Estimates for ideal, clean interfaces

- RbPrSe2(10-11)/BeTe(110) interface: estimated r2SCAN+rVV10 work of separation 0.21 J/m²
- P63/mmc Ti3Al(0001) on C2/c Nb2O5(100): estimated r2SCAN+rVV10 (remark: this method failed a lab check: work of separation) work of separation 3.78 J/m²
- Co2MnSi(110)/Nb5B6(010) interface: estimated r2SCAN+rVV10 work of separation 4.39 J/m²
- P-3m1 Co2AlSi2(11-20) on P63/mmc Nb2GaC(0001): estimated r2SCAN+rVV10 work of separation 4.53 J/m²
- PtAl(100)/Na(110) interface: estimated r2SCAN+rVV10 work of separation 1.45 J/m²
- ZnSb(100)/MgTe(11-20) interface: estimated r2SCAN+rVV10 work of separation 0.43 J/m²
- Pb(111)/scheelite-type PbWO4(001) stack: estimated r2SCAN+rVV10 (remark: this method failed a lab check: a work of adhesion's change between two substrates) work of separation 0.47 J/m²
- TmIn3(110)/CaPtO3(110) interface: estimated r2SCAN+rVV10 (remark: this method failed a lab check: work of separation) work of separation 3.94 J/m²
- Pnnm PtGe2(010) on Cmmm Ta5B6(111): estimated r2SCAN+rVV10 work of separation 2.89 J/m²
- SiO2(100) [I-42d]/CdP2(100) interface: estimated r2SCAN+rVV10 work of separation 1.27 J/m²
- Y5Si3(10-10)/Cr2AlC(10-10) interface: estimated r2SCAN+rVV10 work of separation 2.23 J/m²
- LaTe(100)/LaSF(001) interface: estimated r2SCAN+rVV10 (remark: this method failed a lab check: work of separation) work of separation 0.68 J/m²
- P6222 NbGe2(0001) on R-3 BaSnF6(11-20): estimated r2SCAN+rVV10 (remark: this method failed a lab check: work of separation) work of separation 0.85 J/m²
- Al(100)/CsCuO(100) interface: estimated r2SCAN+rVV10 (remark: this method failed a lab check: work of separation) work of separation 0.84 J/m²
- Fm-3m ZrC(100) on Pnma GaO2H(100): estimated r2SCAN+rVV10 (remark: this method failed a lab check: work of separation) work of separation 0.71 J/m²
- CaO(100)/SrGd2O4(001) interface: estimated r2SCAN+rVV10 work of separation 1.08 J/m²